film of Al (001) on rock salt-structured VC (001)
functional: ML-r2SCAN+rVV10
remark: this method failed a lab check
ideal work of separation (W_sep): 1.87 J m-2

MgGeS2 (R-3m), sulfur interstitial
functional: ML-r2SCAN with HSE06 band edges
remark: further charges may be stable
(+1/0) donor level above the valence band: 0.16 eV

Na2SrUF8 (I-4m2)
functional: ML-r2SCAN+U
estimated energy band gap: 1.98 eV

SrCuIn (P4/nmm)
functional: ML-DFT-r2SCAN
shear modulus G: 16.0 GPa

1L-Bi2Se3 contacted by Tl (10-10)
functional: ML-r2SCAN+rVV10 with HSE06 band edges
remark: this method failed a lab check
n-SBH: -0.88 eV

MoP/GaN (10-10) interface
functional: ML-DFT-r2SCAN
interface energy per unit area: 1.87 J m-2

NiRuGa3 (P3m1)
functional: ML-DFT-r2SCAN
shear modulus G: 65 GPa

Cu2TiSe3 (C2/m), chromium replacing copper
functional: ML-r2SCAN with HSE06 band edges
remark: further charges may be stable
(+1/0) donor level above the valence band: 0.45 eV

Hf3Nb4Be2 (C2/m)
functional: ML-DFT-r2SCAN
shear modulus G: 42.6 GPa

AsPS4 (C222_1)
functional: ML-DFT-HSE06
estimated energy band gap: 2.97 eV

1L-BiOCl contacted by TiN (110)
functional: ML-r2SCAN+rVV10 with HSE06 band edges
remark: this method failed a lab check
n-SBH: -0.41 eV

Mn12SnGeP8 (P-6m2), (10-11) surface
functional: ML-DFT-r2SCAN
specific surface energy: 1.13 J m-2

perovskite CeTaN3 (Pnma), (111) surface
functional: ML-r2SCAN+rVV10
valence band maximum below the vacuum level: 4.97 eV

CdAl2SiAs4 (I-42m)
functional: ML-DFT-HSE06
formation energy from the elements: -0.40 eV atom⁻¹

MnCaBi2O6 (P1)
functional: ML-r2SCAN+U
remark: without LO-TO splitting
highest optical phonon frequency at Γ: 656 cm⁻¹

Sc6Pt5 (P2_12_12_1)
functional: ML-r2SCAN+rVV10
formation energy from the elements: -1.23 eV atom⁻¹